Machine-learning estimates for real and hypothetical materials:

1. PtRh on amorphous Al2O3 with 4.5 O/nm² between them: ML-DFT-r2SCAN (remark: a learned potential made the glass; this method failed a lab check) effective work function (EWF) 6.07 eV
2. MgZn2Si2GeAs6 in P-1, Ge_As: ML-DD-RSH-CAM (remark: further charges may be stable) acceptor ionization energy (-1/0) 0.34 eV